Rough figures, taken from calculations and perturbed at random

Compound, Space group, System, Method, Remark, E_mig for 3D diffusion [eV]
Ta, #229, "migration of the Si_Ta–V_Ta pair, bcc", approximate DFT (r2SCAN), -, 0.86
CaF2, Fm-3m, "Ge migration by the interstitial mechanism, fluorite-type, charge 0", approximate DFT (r2SCAN), -, 0.84
Ge, Fd-3m, "Co migration by the interstitial mechanism, diamond-cubic, charge +1, unpaired electrons: 2", approximate hybrid DFT (HSE06), "The search reached its limit of time before it had tried every likely hop, so a lower path is likelier than usual", 0.36
GaP, #216, "interstitial Cu (Cu_i) diffusion, zinc-blende, q=+1", approximate DFT (r2SCAN), -, 0.68